Properties predicted by machine learning for possibly hypothetical materials.

ML-r2SCAN with spin–orbit coupling run on Sr2BeMoO6 in C2/c, No. 15 finished: spin-splitting energy ΔE (CB) = 0.0 meV
ML-r2SCAN, against HSE06's band edges run on K2PbOS in P-1, No. 2, substitutional arsenic on the oxygen site finished: ionisation energy of the defect's deepest level with respect to the closer band edge = 1.24 eV
ML-DFT (r2SCAN) run on garnet-type Dy3Sc2Ga3O12, at 300 K finished: median mean free path of heat-carrying phonons = 84 nm
ML-DFT (r2SCAN) run on Fe2Ni3Al in Cmmm, No. 65 finished: minimum Drude plasma frequency over polarization directions = 5.18 eV
ML-DFT (r2SCAN) run on Cu3B3Te2Se4 in Cmce, No. 64 finished: sound velocity vT (shear mode) = 2.75 km s⁻¹
ML-r2SCAN shifted to the HSE06 gap run on Ga4Hf3Ge2O16 in C2/m, No. 12 finished: ideal solar cell efficiency for a 0.5 μm thick absorber with direct absorption only = 0.0 %
ML-hybrid DFT (HSE06) run on Ge8H5MnO3 in P21/c finished: estimated band-gap energy (incl. SOC) = 1.29 eV
ML-DFT (r2SCAN) run on Sc6ZnCu2O12 in P21 finished: V/N = 11.2 Å³ per atom
ML-DFT (r2SCAN) run on Mg8PdEu2 in C2/m, No. 12 finished: imaginary dielectric function ε2 (interband only) at 0.75 eV = 70
ML-DFT (r2SCAN) run on Ca6AlO8 in Fm-3m, neutral O vacancy, O-rich finished: net moment change = -0.46 Bohr magnetons
ML-DFT (r2SCAN) run on Ca5O4Cl2 in Ibam, (010) surface, from the bulk band edges finished: EA = 0.77 eV
ML-r2SCAN+rVV10 and r2SCAN run on In2SiCl6 in Fmmm, No. 69 finished: intensity of the strongest IR band = 580 km/mol
ML-DFT (r2SCAN) run on Nb48C15P in P1, No. 1 finished: V/N = 15.1 Å³ per atom
ML-r2SCAN+rVV10 with HSE06 band edges run on P63/mmc CuS(0001) deposited on F-43m GaSb(110) (remark: this method failed a lab check) finished: Schottky barrier Φp = 0.14 eV
ML-DFT (r2SCAN) run on Mg2N5ZnNi2 in P4/mbm, No. 127 finished: largest principal plasma frequency = 2.98 eV
ML-r2SCAN+rVV10 run on SrCaMg2Bi4 in I4mm finished: imaginary dielectric function ε2 (interband only) at 0.5 eV = 10.8